KNaPu2Br8 (P2/m, no. 10) | ML-r2SCAN+rVV10 | mh 26 mₑ
Pb3As2S6 in bilayer form | ML-r2SCAN+rVV10 (remark: this method failed a lab check) | energy per unit area required to separate the layers 0.35 J m⁻²
amorphous Si0.83Y0.17O1.92 | ML-r2SCAN with HSE06's shift (remark: a learned potential made the glass; this method failed a lab check) | estimated optical gap E_opt from Tauc extrapolation 6.7 eV
amorphous Al58N32Sr10 oxide | ML-r2SCAN (remark: a learned potential made the glass) | ε(0) 8